1. Th2Mg5InRh2 [I4mm]: ML-DFT-r2SCAN intrinsic resistivity at 300 K 42.8 μΩ-cm
2. O₂₄Sb₃Sc₁₁ [P1], (100) surface plane: ML-r²SCAN+U ionization potential (IP) 6.32 eV
3. a-K₀.₃₇Si₀.₃₅Na₀.₁₉P₀.₀₉O₁.₂₀₅: ML-r²SCAN with HSE06's shift (remark: a learned potential made the glass; this method failed a lab check) predicted optical band gap (Tauc) 5.38 eV
4. CuPd(110) coating on YAlO₃(010) (orthorhombic perovskite structure): ML-r²SCAN+rVV10 (remark: this method failed a lab check) work of separation (WoS) 1.91 J/m^2